Surrogate-model predictions

With ML-estimated r2SCAN+rVV10, we obtain for Fm-3m RbCl(100) on Cc Ga2Se3(010) an interfacial work of separation of 0.29 J/m2.

Calculations on hexagonal Tm(101̄1) deposited on fcc Pt(100) with ML-estimated r2SCAN+rVV10 yield an interfacial work of separation of 5.66 J/m2.

Calculations on cubic ScPt₃(111) deposited on rhombohedral CaPdF₆(011̄2) with ML-estimated r2SCAN+rVV10 (remark: this method failed a lab check: work of separation) yield an interfacial work of separation of 2.59 J/m2.

Calculations on I41/amd Mo2N(101) on Fm-3m Ag(110) with ML-estimated r2SCAN+rVV10 yield an interfacial work of separation of 2.8 J/m2.

Calculations on hexagonal Ta₄AlC₃(0001) deposited on CsCl-type LiTl(111) with ML-estimated r2SCAN+rVV10 yield an interfacial work of separation of 2.42 J/m2.

With ML-estimated r2SCAN+rVV10, we obtain for Cmce Ba2PdF6(100) on P4/nmm BiOI(001) an interfacial work of separation of 0.12 J/m2.

Calculations on γ′-Cu₃Al(100) deposited on tetragonal NbAs(103) with ML-estimated r2SCAN+rVV10 yield an interfacial work of separation of 2.1 J/m2.

With ML-estimated r2SCAN+rVV10, we obtain for cubic Nb₃Pt(100) deposited on B2 YAg(100) an interfacial work of separation of 3.51 J/m2.